All values below are estimates from a machine-learned model of what the named method would give, not calculations or measurements. Some random noise has been added.

In the case of In(101) on ScPO₄(100) with chlorine impurities at 5.3e14 cm⁻² where the two meet (remark: not checked against measurements), the relaxed separation work (lower of the values for leaving the impurity on the film or on the substrate) from ML-estimated DFT-r2SCAN is 0.2 J m⁻².
Question: For an overlayer of Nb(110) on Ta₂B(101) with nitrogen at a coverage of 0.50 ML at the buried interface (remark: this method has passed no lab check, and failed one on pairs that react), what is the relaxed work of separation (cost per unit area of detaching the film, with the impurity on the more favourable face) in ML-estimated r²SCAN+rVV10? Answer: 4.2 J m⁻².
Question: For Bi(0001) on MoSi₂(101) with boron at an areal density of 8.3 nm^-2 where the two meet (remark: not checked against measurements), what is the work of separation after relaxation in ML-estimated DFT-r2SCAN? Answer: 0.4 J m⁻².
We consider Cr(110) on ZnO(101̄0) with nitrogen impurities at 1.4e15 cm⁻² where the two meet (remark: this method failed a lab check: a work of adhesion's change between two substrates), for which the ML-estimated r²SCAN+rVV10 relaxed separation energy per unit area is 0.99 J m⁻².
ML-estimated DFT-r2SCAN interfacial work of separation (both surfaces relaxed, impurity retained by the one that binds it more strongly) for Ir(001) bonded to ZrSiO₄(100) with 11.0 atoms/nm² of carbon in between (remark: not checked against measurements): about 0.3 J m⁻².
